A fitted model's guesses:

ML-r2SCAN+rVV10 shifted to the HSE06 gap run on B16H13Cl2O3S (space group C2/c) finished: direct absorption edge (α = 1 μm⁻¹) = 5.1 eV
ML-r2SCAN+rVV10 shifted to the HSE06 gap run on P20H8Cl2O2 (space group P21/c) finished: direct absorption edge (α = 1 μm⁻¹) = 2.6 eV
ML-r2SCAN+rVV10 shifted to the HSE06 gap run on C8F4O6U (space group C2/c) finished: direct absorption edge (α = 1 μm⁻¹) = 3.5 eV
ML-r2SCAN+rVV10 shifted to the HSE06 gap run on C8H8EuNO9 (space group P-1) finished: direct absorption edge (α = 1 μm⁻¹) = 2.7 eV
ML-r2SCAN+rVV10 shifted to the HSE06 gap run on Cu₂Bi₂O₅ (space group C2/m) finished: direct absorption edge (α = 1 μm⁻¹) = 2.8 eV
ML-r2SCAN+rVV10 shifted to the HSE06 gap run on Si₈H₆N₃NaO₂ (space group C2/c) finished: direct absorption edge (α = 1 μm⁻¹) = 3.6 eV
ML-r2SCAN+rVV10 shifted to the HSE06 gap run on BaMgZnP2 (space group F-43m) finished: direct absorption edge (α = 1 μm⁻¹) = 1.8 eV
ML-r2SCAN+rVV10 shifted to the HSE06 gap run on PbNaCsS₂ (space group C2/m) finished: direct absorption edge (α = 1 μm⁻¹) = 2.7 eV
ML-r2SCAN shifted to the HSE06 gap run on Ca(OH)F (space group Pmn21) finished: direct absorption edge (α = 1 μm⁻¹) = 7.1 eV
ML-r2SCAN+rVV10 shifted to the HSE06 gap run on Mg5H11CuNO7S (space group P21) finished: direct absorption edge (α = 1 μm⁻¹) = 3.9 eV
ML-r2SCAN+U shifted to the HSE06 gap run on FeGaV2O8 (space group C2/m) finished: direct absorption edge (α = 1 μm⁻¹) = 3.8 eV
ML-r2SCAN shifted to the HSE06 gap run on Nb₂TaYO₆ (space group Amm2) finished: direct absorption edge (α = 1 μm⁻¹) = 2.1 eV